Surrogate-model predictions

compound; functional; remark; work of separation [J m⁻²]
MoO3(100) (Pnma) on Si(100) (Fd-3m); ML-predicted r²SCAN+rVV10; -; 3.74
TiB2(10-12) (P6/mmm) on Ba2ZnN2(101) (I4/mmm); ML-predicted r²SCAN+rVV10; this method failed a lab check: work of separation; 2.41
Cmce Ga(111) on Fm-3m Al(100); ML-predicted r²SCAN+rVV10; -; 1.66
RuAs2(010) (Pnnm) on TlF(100) (Pbcm); ML-predicted r²SCAN+rVV10; -; 0.36
Ce(111)–PdSi(111) (MnP type) interface; ML-predicted r²SCAN+rVV10; this method has passed no lab check, and failed one on pairs that react; 2.95
NdTe(100) (Fm-3m) on BeF2(10-11) (P3_121); ML-predicted r²SCAN+rVV10; this method failed a lab check: work of separation; 0.73
InTe(100) (Fm-3m) on V5Si3(100) (I4/mcm); ML-predicted r²SCAN+rVV10; -; 2.17
TiAl(101) on LaScO3(001) (orthorhombic perovskite structure); ML-predicted r²SCAN+rVV10; this method failed a lab check: a work of adhesion's change between two substrates; 1.73
R-3m Bi3Se4(0001) on P63mc ZnS(10-10) [4H polytype]; ML-predicted r²SCAN+rVV10; this method failed a lab check: work of separation; 0.24
CuAl2(211) (I4/mcm) on Na(110) (Im-3m); ML-predicted r²SCAN+rVV10; -; 1.17
NaHF2(01-12) (R-3m) on SiO2(10-11) (P3_221); ML-predicted r²SCAN+rVV10; -; 1.51
TiSi2(010) (Cmcm) on CdCN2(01-12) (R-3m); ML-predicted r²SCAN+rVV10; this method failed a lab check: work of separation; 1.69
YGe3(010) (Cmcm) on NbIr(101) (P4/mmm); ML-predicted r²SCAN+rVV10; -; 3.76
Co(0001) (P6_3/mmc) on YPtSb(110) (F-43m); ML-predicted r²SCAN+rVV10; this method failed a lab check: work of separation; 2.61
TbHg(100) (Pm-3m) on SrNbO3(010) (Pnma); ML-predicted r²SCAN+rVV10; -; 2.49
Au(111)–HfO2(101) (tetragonal zirconia structure) interface; ML-predicted r²SCAN+rVV10; this method failed a lab check: a work of adhesion's change between two substrates; 0.71
Fm-3m ErSb(100) on Fm-3m RbCl(100); ML-predicted r²SCAN+rVV10; this method failed a lab check: work of separation; 0.28
LuPd(100) (Pm-3m) on Cu3Au(110) (Pm-3m); ML-predicted r²SCAN+rVV10; -; 3.5
C(100) (Fd-3m) on NiSi3P4(100) (I-42m); ML-predicted r²SCAN+rVV10; -; 2.02
LiTl(110) (Pm-3m) on NaO(10-10) (P-62m); ML-predicted r²SCAN+rVV10; this method failed a lab check: work of separation; 1.28
Fm-3m Ir(111) on Pbcn V2C(110); ML-predicted r²SCAN+rVV10; -; 6.02
Ti3AlN(110) (Pm-3m) on TiSi2(001) (Fddd); ML-predicted r²SCAN+rVV10; -; 3.99
Ru(10-11) (P6_3/mmc) on YbPd(111) (Pm-3m); ML-predicted r²SCAN+rVV10; -; 3.38
Pb(001)–CaWO4(112) (scheelite type) interface; ML-predicted r²SCAN+rVV10; this method failed a lab check: a work of adhesion's change between two substrates; 0.38